Bi4TcRu5 (C2/m, no. 12); ML-r2SCAN; bulk elastic modulus: 89 GPa